Learned estimates of DFT results for possibly hypothetical materials (not first-principles results):

According to ML-r2SCAN+U, Co<sub>2</sub>MnBiO<sub>6</sub> (P2<sub>1</sub>/m, no. 11) has an estimated direct band gap of 1.0 eV.

At the ML-HSE06 hybrid DFT level, K<sub>2</sub>GdLuO<sub>4</sub> (P2/m, no. 10) shows an estimated direct band gap of 5.2 eV.

At the ML-r2SCAN meta-GGA level, Bi<sub>2</sub>GeSe<sub>5</sub> (C2/c, no. 15) shows an estimated direct band gap of 1.2 eV.

At the ML-r2SCAN+rVV10 level, RbLiSbBr<sub>6</sub> (P312, no. 149) shows an estimated direct band gap of 0.5 eV.

According to ML-r2SCAN+U+rVV10, S<sub>2</sub>Re<sub>2</sub>O<sub>13</sub> (Cmc2<sub>1</sub>, no. 36) has an estimated direct band gap of 3.1 eV.

At the ML-HSE06 hybrid DFT level, Rb<sub>3</sub>BaYZrSb<sub>4</sub> (P1, no. 1) shows an estimated direct band gap of 1.4 eV.

According to ML-r2SCAN+rVV10, Rb2Y2SeS3 (P3m1) has an estimated direct band gap of 3.0 eV.

At the ML-r2SCAN+U+rVV10 level, LiTl<sub>2</sub>CrCl<sub>6</sub> (P-3m1, no. 164) shows an estimated direct band gap of 2.7 eV.

According to ML-HSE06 hybrid DFT, Sr<sub>2</sub>ZrW<sub>2</sub>N<sub>6</sub> (R-3m, no. 166) has an estimated direct band gap of 2.3 eV.

According to ML-HSE06 hybrid DFT, H<sub>12</sub>AuC<sub>22</sub>F<sub>6</sub> (I-4m2, no. 119) has an estimated direct band gap of 2.3 eV.

At the ML-B3LYP level, Tb<sub>2</sub>Si<sub>2</sub>O<sub>7</sub> (C2/m, no. 12) (remark: 4f levels left out) shows an estimated direct band gap of 7.1 eV.

At the ML-HSE06 hybrid DFT level, Li<sub>2</sub>Mg<sub>7</sub>Zn<sub>3</sub>O<sub>11</sub> (P4/mmm, no. 123) shows an estimated direct band gap of 5.0 eV.

At the ML-HSE06 hybrid DFT level, CsRbBiF<sub>6</sub> (P-31c, no. 163) shows an estimated direct band gap of 2.9 eV.

At the ML-r2SCAN meta-GGA level, Na<sub>4</sub>Tb<sub>3</sub>Si<sub>7</sub>BiO<sub>22</sub> (P1, no. 1) (remark: 4f levels left out) shows an estimated direct band gap of 4.8 eV.

At the ML-HSE06 hybrid DFT level, La<sub>2</sub>Y<sub>3</sub>Pd<sub>3</sub>Pt<sub>2</sub>Br<sub>35</sub> (P2<sub>1</sub>, no. 4) shows an estimated direct band gap of 1.9 eV.

At the ML-HSE06 hybrid DFT level, RbCaGdBr<sub>6</sub> (P312, no. 149) shows an estimated direct band gap of 5.5 eV.

At the ML-r2SCAN+U+rVV10 level, Zn<sub>9</sub>Ti<sub>3</sub>Si<sub>16</sub>B<sub>2</sub>O<sub>50</sub> (P1, no. 1) shows an estimated direct band gap of 3.7 eV.

At the ML-HSE06 hybrid DFT level, NaLaCdAgF<sub>7</sub> (Cmce, no. 64) shows an estimated direct band gap of 4.3 eV.

According to ML-HSE06 hybrid DFT, Al2F7 (Imma) has an estimated direct band gap of 6.4 eV.

According to ML-HSE06 hybrid DFT, Y<sub>2</sub>In<sub>2</sub>GeTe<sub>4</sub>Se (P-3m1, no. 164) has an estimated direct band gap of 1.2 eV.

At the ML-r2SCAN meta-GGA level, Zn<sub>4</sub>GeO<sub>5</sub> (R-3m, no. 166) shows an estimated direct band gap of 1.4 eV.

According to ML-GW (G0W0@r2SCAN), NaMnPaS4 (Imma) has an estimated direct band gap of 2.3 eV.

According to ML-r2SCAN+U, Sc<sub>2</sub>AlCrO<sub>6</sub> (P-1, no. 2) has an estimated direct band gap of 3.3 eV.

At the ML-HSE06 hybrid DFT level, Ni<sub>2</sub>Cr(AsO<sub>4</sub>)<sub>3</sub> (C2/c, no. 15) shows an estimated direct band gap of 1.3 eV.

At the ML-HSE06 hybrid DFT level, RbSbO<sub>3</sub> (Pm-3m, no. 221) shows an estimated direct band gap of 1.9 eV.

According to ML-r2SCAN meta-GGA, LiAgZnAl<sub>2</sub>S<sub>5</sub> (P2<sub>1</sub>, no. 4) has an estimated direct band gap of 3.2 eV.

At the ML-HSE06 hybrid DFT level, YBiSe<sub>3</sub> (Ama2, no. 40) shows an estimated direct band gap of 1.9 eV.

According to ML-r2SCAN+rVV10, Cs<sub>4</sub>Cu<sub>6</sub>Te<sub>5</sub> (P31m, no. 157) has an estimated direct band gap of 1.2 eV.

At the ML-r2SCAN+U level, Ca<sub>4</sub>Fe<sub>3</sub>CoAs<sub>5</sub>O<sub>23</sub> (Imma, no. 74) shows an estimated direct band gap of 1.7 eV.

At the ML-r2SCAN+rVV10 level, Rb<sub>2</sub>PtTeSe (Imm2, no. 44) shows an estimated direct band gap of 1.8 eV.

At the ML-HSE06 hybrid DFT level, LaB3O6 (P-4) shows an estimated direct band gap of 7.4 eV.

According to ML-r2SCAN+rVV10, Zn<sub>3</sub>In<sub>2</sub>Ge<sub>4</sub>P<sub>8</sub> (Pca2<sub>1</sub>, no. 29) has an estimated direct band gap of 0.9 eV.